{"compound": "tetragonal RuO2 (110)/orthorhombic MoO3 (100)", "method": "ML-r²SCAN+rVV10 with HSE06 band edges", "remark": "this method failed a lab check", "electron barrier [eV]": 0.35}
{"compound": "hexagonal TaS2 (0001)/orthorhombic SrSnO3 (001)", "method": "ML-r²SCAN+rVV10 with HSE06 band edges", "remark": "this method failed a lab check", "electron barrier [eV]": 1.61}
{"compound": "hexagonal Be (0001)/tetragonal AgGaTe2 (101)", "method": "ML-r²SCAN+rVV10 with HSE06 band edges", "remark": "this method failed a lab check", "electron barrier [eV]": 0.52}
{"compound": "orthorhombic CrB (010)/TiO2 (100) (P4_2/mnm)", "method": "ML-r²SCAN+rVV10 with HSE06 band edges", "remark": "this method failed a lab check", "electron barrier [eV]": 0.59}
{"compound": "cubic RuAl (100)/tetragonal GeO2 (100)", "method": "ML-r²SCAN+rVV10 with HSE06 band edges", "remark": "this method failed a lab check", "electron barrier [eV]": 0.27}
{"compound": "P63/mmc Zr(10-10) on R-3m MgCN2(01-12)", "method": "ML-r²SCAN+rVV10 with HSE06 band edges", "remark": "this method failed a lab check", "electron barrier [eV]": 1.68}
{"compound": "orthorhombic NiSi (001)/cubic C (111)", "method": "ML-r²SCAN+rVV10 with HSE06 band edges", "remark": "this method failed a lab check", "electron barrier [eV]": 4.35}
{"compound": "Pm-3n Nb3Pt(110) on P21/c Ca3WO6(10-1), fit 2", "method": "ML-r²SCAN+rVV10 with HSE06 band edges", "remark": "this method failed a lab check", "electron barrier [eV]": 0.41}
{"compound": "cubic YB6 (111)/rhombohedral BaSiF6 (10-10)", "method": "ML-r²SCAN+rVV10 with HSE06 band edges", "remark": "this method failed a lab check", "electron barrier [eV]": 3.49}
{"compound": "cubic TiN (100)/tetragonal Cu2S (102)", "method": "ML-r²SCAN+rVV10 with HSE06 band edges", "remark": "this method failed a lab check", "electron barrier [eV]": 0.31}
{"compound": "tetragonal Sr2Nb5O9 (001)/rhombohedral GeTe (11-20)", "method": "ML-r²SCAN+rVV10 with HSE06 band edges", "remark": "this method failed a lab check", "electron barrier [eV]": 0.21}
{"compound": "cubic Al (100)/orthorhombic CoAsS (010)", "method": "ML-r²SCAN+rVV10 with HSE06 band edges", "remark": "this method failed a lab check", "electron barrier [eV]": 0.71}
{"compound": "cubic LaPt2 (111)/tetragonal MgGeAs2 (001)", "method": "ML-r²SCAN+rVV10 with HSE06 band edges", "remark": "this method failed a lab check", "electron barrier [eV]": 0.74}
{"compound": "cubic TiN (100)/rhombohedral CuAlO2 (01-12)", "method": "ML-r²SCAN+rVV10 with HSE06 band edges", "remark": "this method failed a lab check", "electron barrier [eV]": 0.95}
{"compound": "cubic FeRh (110)/cubic RbF (100), coincidence cell 2", "method": "ML-r²SCAN+rVV10 with HSE06 band edges", "remark": "this method failed a lab check", "electron barrier [eV]": 2.54}
{"compound": "TaN (10-11) (P-62m)/rhombohedral B6As (10-11)", "method": "ML-r²SCAN+rVV10 with HSE06 band edges", "remark": "this method failed a lab check", "electron barrier [eV]": 1.42}
{"compound": "cubic Ag (100)/SiC (110) (F-43m)", "method": "ML-r²SCAN+rVV10 with HSE06 band edges", "remark": "this method failed a lab check", "electron barrier [eV]": 0.66}
{"compound": "cubic Cr (110)/orthorhombic ScAlO3 (110)", "method": "ML-r²SCAN+rVV10 with HSE06 band edges", "remark": "this method failed a lab check", "electron barrier [eV]": 2.24}
{"compound": "hexagonal La (0001)/tetragonal CaHBr (001)", "method": "ML-r²SCAN+rVV10 with HSE06 band edges", "remark": "this method failed a lab check", "electron barrier [eV]": 0.53}
{"compound": "trigonal Ta2C (01-11)/orthorhombic Sr2GeSe4 (010), coincidence cell 2", "method": "ML-r²SCAN+rVV10 with HSE06 band edges", "remark": "this method failed a lab check", "electron barrier [eV]": 0.53}
{"compound": "tetragonal IrO2 (110)/tetragonal AlInAs2 (100) [zincblende (110)]", "method": "ML-r²SCAN+rVV10 with HSE06 band edges", "remark": "this method failed a lab check", "electron barrier [eV]": 0.86}
{"compound": "cubic Yb (100)/cubic RbCaF3 (100)", "method": "ML-r²SCAN+rVV10 with HSE06 band edges", "remark": "this method failed a lab check", "electron barrier [eV]": 0.65}
{"compound": "tetragonal Mo5Si3 (100)/monoclinic Te2O5 (001)", "method": "ML-r²SCAN+rVV10 with HSE06 band edges", "remark": "this method failed a lab check", "electron barrier [eV]": 0.64}
{"compound": "monoclinic Pd5B2 (100)/cubic Gd2O3 (110)", "method": "ML-r²SCAN+rVV10 with HSE06 band edges", "remark": "this method failed a lab check; 4f levels left out", "electron barrier [eV]": 2.24}
{"compound": "cubic HoRh (110)/tetragonal CuGaTe2 (110)", "method": "ML-r²SCAN+rVV10 with HSE06 band edges", "remark": "this method failed a lab check; 4f levels left out", "electron barrier [eV]": 0.52}
{"compound": "cubic NbN (100)/orthorhombic CaBr2 (100)", "method": "ML-r²SCAN+rVV10 with HSE06 band edges", "remark": "this method failed a lab check", "electron barrier [eV]": 1.48}
{"compound": "cubic Th (100)/cubic ZrOS (100)", "method": "ML-r²SCAN+rVV10 with HSE06 band edges", "remark": "this method failed a lab check", "electron barrier [eV]": 0.54}
{"compound": "Pm-3m ZrRh3(110) on P2/c ScTaO4(110), fit 3", "method": "ML-r²SCAN+rVV10 with HSE06 band edges", "remark": "this method failed a lab check", "electron barrier [eV]": 1.78}
{"compound": "hexagonal Nb3Te4 (10-10)/cubic NdN (100)", "method": "ML-r²SCAN+rVV10 with HSE06 band edges", "remark": "this method failed a lab check; 4f levels left out", "electron barrier [eV]": -0.43}
{"compound": "orthorhombic Ni2Ge (100)/orthorhombic InGaN2 (010) [wurtzite (10-10)]", "method": "ML-r²SCAN+rVV10 with HSE06 band edges", "remark": "this method failed a lab check", "electron barrier [eV]": 0.21}
{"compound": "hexagonal MoP (10-10)/HgBeTe2 (001) (P-4m2) [zincblende (100)]", "method": "ML-r²SCAN+rVV10 with HSE06 band edges", "remark": "this method failed a lab check", "electron barrier [eV]": 0.97}
{"compound": "cubic Cu (100)/hexagonal BeO (11-20)", "method": "ML-r²SCAN+rVV10 with HSE06 band edges", "remark": "this method failed a lab check", "electron barrier [eV]": 4.90}